92.3SiO2·2.6Y2O3·3.1TiO2·2.1BaO glass | an ML model of a learned potential | dens.: 2.35 g cm⁻³
amorphous Si81Ti10Al9 oxide | an ML model of a learned potential | dens.: 2.25 g cm⁻³
Ge55Se45 glass | an ML model of a learned potential | dens.: 4.68 g cm⁻³
amorphous Sb63La34Mg3 oxynitride with 6% N | an ML model of a learned potential | dens.: 5.23 g cm⁻³
Si0.75Mg0.17Sc0.08O1.439N0.234 glass | an ML model of a learned potential | dens.: 2.56 g cm⁻³
Ge12Sb13Se75 glass | an ML model of a learned potential | dens.: 4.45 g cm⁻³
Ge5Sb30Te65 glass | an ML model of a learned potential | dens.: 5.98 g cm⁻³
89SiO2·11SrO glass | an ML model of a learned potential | dens.: 2.45 g cm⁻³